Surrogate-model predictions

1. GaN, defect pair of a sulfur atom occupying a nitrogen lattice site and a nitrogen-site vacancy (S(N)–V(N)): surrogate HSE binding energy (positive if they attract) (Fermi level at the conduction band's bottom) 1.03 eV
2. cubic Y2O3 in Ia-3, Cl on O's site next to W on Y's site: surrogate HSE binding energy (positive if they attract) (Fermi level at mid-gap) 0.23 eV
3. alpha-quartz O₂Si in P3₂21, defect pair of a nitrogen atom occupying an oxygen lattice site and a phosphorus atom occupying an oxygen lattice site (N(O)–P(O)): ML-HSE binding energy (positive if they attract) (Fermi level at the valence band's top) 2.23 eV
4. corundum (Al₂O₃), defect pair of a silicon atom occupying an oxygen lattice site and interstitial hydrogen (Si(O)–Hᵢ): surrogate HSE binding energy (positive if they attract) (Fermi level at mid-gap) 2.17 eV
5. beta-N₄Si₃ in P6₃/m, defect pair of an indium atom occupying a silicon lattice site and interstitial oxygen (In(Si)–Oᵢ): surrogate HSE binding energy (positive if they attract) (In_Si(0) + O_i(+1) → In_Si–O_i(+1)) 0.79 eV
6. Ge, defect pair of arsenic at a substitutional site and lutetium at a substitutional site (As(Ge)–Lu(Ge)): surrogate HSE binding energy (positive if they attract) (Fermi level at the valence band's top) 0.76 eV
7. monoclinic ZrO2 in P21/c, Mg on Zr's site next to Nb on Zr's site: estimated HSE binding energy (positive if they attract) (Mg_Zr(-2) + Nb_Zr(0) → Mg_Zr–Nb_Zr(-2)) 0.11 eV
8. MgO, defect pair of a lithium atom occupying a magnesium lattice site and an antimony atom occupying a magnesium lattice site (Li(Mg)–Sb(Mg)): ML-HSE binding energy (positive if they attract) (Li_Mg(-1) + Sb_Mg(+2) → Li_Mg–Sb_Mg(+1)) 0.95 eV
9. ferroelectric orthorhombic HfO₂, defect pair of a beryllium atom occupying a hafnium lattice site and an indium atom occupying a hafnium lattice site (Be(Hf)–In(Hf)): estimated HSE binding energy (positive if they attract) (Be_Hf(0) + In_Hf(-1) → Be_Hf–In_Hf(-1)) 0.82 eV
10. zinc-blende GaAs in F-43m, Se on As's site next to interstitial Be: surrogate HSE binding energy (positive if they attract) (Se_As(+1) + Be_i(0) → Se_As–Be_i(+1)) 0.3 eV
11. HfO₄Zr in Pc, defect pair of an arsenic atom occupying a hafnium lattice site and a lanthanum atom occupying a hafnium lattice site (As(Hf)–La(Hf)), ordered alloy structure: ML-HSE binding energy (positive if they attract) (As_Hf(+1) + La_Hf(-1) → As_Hf–La_Hf(0)) 0.57 eV
12. 4H-CSi in P6₃mc, defect pair of a chromium atom occupying a silicon lattice site and a vanadium atom occupying a silicon lattice site: estimated HSE binding energy (positive if they attract) (Cr_Si(0) + vanadium_Si(-1) → Cr_Si–vanadium_Si(-1)) 0.28 eV
13. AlN, defect pair of a barium atom occupying an aluminum lattice site and a beryllium atom occupying an aluminum lattice site (Ba(Al)–Be(Al)): surrogate HSE binding energy (positive if they attract) (Ba_Al(+1) + Be_Al(0) → Ba_Al–Be_Al(+1)) 1.38 eV
14. zircon-type HfO₄Si, defect pair of a germanium atom occupying a silicon lattice site and a sulfur atom occupying an oxygen lattice site (Ge(Si)–S(O)): ML-estimated HSE binding energy (positive if they attract) (Ge_Si(0) + S_O(+2) → Ge_Si–S_O(+2)) 0.65 eV
15. β-Ga₂O₃, defect pair of a nitrogen atom occupying an oxygen lattice site and a tungsten atom occupying a gallium lattice site (N(O)–W(Ga)): ML-HSE binding energy (positive if they attract) (N_O(+1) + W_Ga(+3) → N_O–W_Ga(+4)) -0.8 eV
16. c-In₂O₃, defect pair of a beryllium atom occupying an indium lattice site and interstitial sodium (Be(In)–Naᵢ): ML-predicted HSE binding energy (positive if they attract) (Be_In(-1) + Na_i(+1) → Be_In–Na_i(0)) 0.95 eV
17. wurtzite BeO in P6₃mc, defect pair of an indium atom occupying a beryllium lattice site and interstitial iron (In(Be)–Feᵢ): estimated HSE binding energy (positive if they attract) (In_Be(+1) + Fe_i(+1) → In_Be–Fe_i(+2)) -0.68 eV
18. α-quartz GeO2 in P3121, Si on O's site next to Ta on Ge's site: surrogate HSE binding energy (positive if they attract) (Si_O(-1) + Ta_Ge(+1) → Si_O–Ta_Ge(0)) 1.48 eV
19. Si, defect pair of interstitial lithium and interstitial nickel (Liᵢ–Niᵢ): ML-estimated HSE binding energy (positive if they attract) (between neutral defects) 0.08 eV